Surrogate-model predictions for known or invented materials (not first-principles results).

Calculations on the NbSn2/ZnO(10-10) metal-semiconductor junction with ML-r2SCAN with HSE06 band edges (remark: this method failed a lab check) yield a barrier height ΦBn of -0.09 eV.
Calculations on Pnma CaTiO3(001) on P4mm BaTiO3(110), fit 2 with ML-r2SCAN+rVV10 with HSE06 band edges yield a valence band offset of CaTiO3 with respect to BaTiO3 of -0.31 eV.
Calculations on a (112)-oriented surface of DyKO2 (#141) (from the bulk band edges) with ML-r2SCAN meta-GGA (remark: 4f levels left out) yield an IP of 3.91 eV.
Calculations on WSnBa2O6 (#148) with ML-r2SCAN meta-GGA yield a shear modulus G of 38.6 GPa.